These calculated values have been blurred a little, so none is exact

Formula; Space group; System; Theory; Remark; Result
monoclinic HfO2; P21/c; Ba_Hf substitutional defect in the first coordination shell of Lu substituting for Hf; approximate HSE06; "the host may rearrange around Ba_Hf–Lu_Hf(0); the host may rearrange around Ba_Hf–Lu_Hf(-1)"; 0/-1 charge-state transition energy above the VBM 1.26 eV
wurtzite GaN; P63mc; nearest-neighbour pair of an interstitial Li atom and Mn substituting for Ga; approximate HSE06; -; ε(+1/0) above the valence band maximum 1.57 eV
corundum (Al2O3); -; V_Al vacancy next to an extra, interstitial hydrogen atom; approximate HSE06; -; transition level above valence band (0/-1) 1.28 eV
4H-SiC; -; V_C vacancy next to a Si vacancy; approximate HSE06; -; energy of the +1/0 transition above the valence band top 1.11 eV
zircon, ZrSiO4; -; Zr vacancy; approximate HSE06; v_Zr(-4) may not be converged; transition level above valence band (-2/-4) 1.39 eV
wurtzite AlN; -; Ca_Al-Y_Al complex; approximate HSE06; -; ε(0/-1) above the valence band maximum 1.31 eV
monoclinic ZrO2; -; Cl_O-La_Zr complex; approximate HSE06; -; ε(0/-1) − E_V 4.45 eV